Wherever a method is named below, the value is a machine-learned estimate of what it would give, not a calculation or measurement. Some random noise has been added.

For the N_Si substitutional defect sitting between the Rh2Sb film and the Si(100) surface (remark: an idealized interface), we find the estimated r2SCAN solute segregation energy (energy with the dopant at its preferred interface site less that with it in the semiconductor) to be -2.01 eV.
In the case of a dopant-vacancy complex of composition Se2V in diamond cubic elemental silicon with interstitial F attached, the capture energy (drop in energy on adding one neutral interstitial to the neutral cluster) from estimated HSE06 is 2.4 eV.
In this work, the complex binding energy (> 0 is attractive) for neutral pair from neutral constituents for the complex formed by Ti incorporated on the Hf sublattice and an Au interstitial in hafnium oxide (Pca21) at the estimated HSE06 level is 1.5 eV.
In the estimated r2SCAN description of a film of In(101) on MoSi-terminated A15-type Mo3Si(001) with an amount of H equivalent to 0.67 ML at the interface (remark: not checked against measurements), the relaxed work of adhesion is 0.8 J/m^2.
The table lists the estimated HSE06 binding energy (positive if they attract) (between neutral defects) for a Fe interstitial defect next to Ce-site La (Fe_{i}–La_{Ce}) in fluorite CeO2 as about 0.9 eV.
According to estimated r2SCAN, the segregation energy per dopant atom for the C-on-Ge substitution at the plane of contact between Ti5Si3 and Ge(110) (remark: an idealized interface) equals -2.5 eV.
What does estimated HSE06 give for the stepwise interstitial binding energy of the complex formed when a single Al interstitial joins a vacancy decorated with two Te on adjacent substitutional sites in diamond-cubic Ge (Fd-3m) (remark: all defects neutral)? 3.3 eV.
The estimated HSE06 number for the neutral-pair binding energy (positive when the pair is more stable than its separate neutral parts) of S substituting for Se and the As-on-Se substitution side by side in ML MoSe2 is 0.4 eV.
We consider H at an interstitial site placed at the Gd3Si5-on-Si(110) interface (remark: an idealized interface), for which the estimated r2SCAN energy of segregation (dopant at the optimal interface site minus dopant in the semiconductor) is -1.60 eV.
We consider elemental silicon (Si) containing Ag at an interstitial site attached to a complex of one vacancy and one Se on adjoining lattice sites, for which the estimated HSE06 neutral-interstitial binding energy is 4.23 eV.
The relaxed interfacial work of separation for Cu(111)/lithium niobate-type LiTaO3(10-10) with a sheet density of 2.8e14 S atoms per cm² between film and substrate (remark: this method failed a lab check: a work of adhesion's change between two substrates), according to estimated r²SCAN+rVV10, is about 0.80 J/m^2.
The estimated r2SCAN prediction for the dopant segregation energy of an interface between IrGe and Si(111) containing an extra Zr atom between lattice sites (remark: an idealized interface) is -3.5 eV.
We report the estimated r2SCAN interfacial segregation energy for the Ti5Ge3/Ge(100) interface with the Si_Ge substitutional defect (remark: an idealized interface) as -0.13 eV.
